ML estimates for known or invented materials (not first-principles results):

Crystal, Space group, System, Method, Remark, Result
Rb4P2S6, P21/c, (201) surface, ML-r²SCAN, -, surface energy 0.18 J/m2
"glassy Hf–Al–Y–O–N (26.1 at.% Hf, 11.8 at.% Al, 2.9 at.% Y, 29.6 at.% O and 29.6 at.% N)", -, -, ML-r2SCAN with HSE06's shift, a learned potential made the glass; this method failed a lab check, predicted Tauc gap 3.45 eV
film of a-Ge0.9La0.1O1.95 on Si, -, -, ML-r2SCAN with hybrid band edges, a learned potential made the glass; this method failed a lab check, electron barrier 0.65 eV
"NaTaO3/CaSnO3 heterostructure, coherently strained to (001)-oriented PrScO3", -, -, an ML model of a dielectric-dependent hybrid with spin–orbit coupling, this method failed a lab check, hole barrier from the first layer into the second 0.62 eV
Li2WCl6, R-3, -, ML-r2SCAN+U, -, mean electron effective mass 4.6 m_e
Cu(001)–polar orthorhombic hafnia-type ZrO2(110) interface, -, -, ML-r2SCAN+rVV10, this method failed a lab check, work of separation 1.40 J/m²
trigonal Ti2Al2CoAuS10, P31m, -, ML-r2SCAN+rVV10, -, predicted band gap 0.18 eV
Ca4La3Y2Zn18, P4/mmm, -, ML-r²SCAN, -, plasma frequency 3.37 eV
"tetragonal AgGaS2(101)/pyrite-type PtAs2(110) stack, fit 2", -, -, ML-r2SCAN+rVV10 with HSE06 band edges, -, valence offset (film less substrate) -0.69 eV
glassy InGeTeSe (atomic ratio In:Ge:Te:Se = 28:45:8:19), -, -, ML-r2SCAN with HSE06's shift, a learned potential made the glass; this method failed a lab check, predicted Tauc gap 0.30 eV
1L-MoS2 supported on In(101), -, -, ML-r2SCAN+rVV10 with HSE06 band edges, this method failed a lab check, electron barrier 0.24 eV
KTh2(AsO4)3, C2/c, -, ML-r2SCAN+U and HSE06, -, static dielectric constant 13.2
tetragonal TiCrSbO6, P42nm, at 300 K, ML-r2SCAN+U, -, isotopically pure lattice thermal conductivity 20.5 W/(m K)
1L-HfSe2 supported on TiSe2, -, -, ML-r2SCAN+rVV10, -, unrelaxed work of separation 0.25 J/m²
monoclinic Pb2ZrWO8, P21/c, -, ML-r²SCAN, without LO-TO splitting, highest zone-center phonon frequency 874 cm-1
monoclinic YAs3O9, Cc, -, ML-DD-r2SCANH with spin-orbit coupling, -, predicted band gap 7.88 eV
Lu2Zn6Se3S6, P-3m1, at 300 K, ML-r2SCAN+rVV10, -, isotopically pure lattice thermal conductivity 7.7 W/(m K)
orthorhombic Pt4Te, Fdd2, (111) slab, ML-r²SCAN, -, surface energy 0.87 J/m2
glassy GeSbTeSe (atomic ratio Ge:Sb:Te:Se = 46:7:18:29), -, -, ML-r2SCAN+rVV10, a learned potential made the glass, density 5.16 g/cm³
trigonal SrGeTeO6, P312, Sb on the Te site, ML-HSE06, further charges may be stable, transition level above valence band (0/-1) 1.25 eV
trigonal Y3NiRh2, P-3m1, (10-10) slab, ML-r²SCAN, -, adsorption energy of H by r2SCAN -0.90 eV
CoAl(110)–LaPO4(001) interface, -, -, ML-r2SCAN+rVV10 with HSE06 band edges, -, electron barrier 3.15 eV
Ag(111)–SnO2(100) interface, -, -, ML-r2SCAN+rVV10 with HSE06 band edges, -, electron barrier -0.56 eV
Gd2NpN4, Pbam, -, ML-GW (G₀W₀@r2SCAN), -, predicted band gap 1.60 eV